Machine-learning estimates for real and hypothetical materials (not calculations)

amorphous Al44Si29B27 oxynitride with 24% N / ML-r2SCAN+rVV10 (remark: a learned potential made the glass) / density: 2.65 g/cm³
In0.4375Ga0.5625P/Al0.5625Ga0.4375As on AlAs0.375P0.625(001) / ML-HSE06+SOC (remark: this method failed a lab check) / hole barrier from the first layer into the second: -0.20 eV
SrHf(AlO3)2 (R-3) / ML-r2SCAN0 / static permittivity: 10.6
Zn4ZrTiO8 (#12), neutral O vacancy, under oxygen-rich conditions / ML-DFT-r2SCAN / defect formation energy: 4.58 eV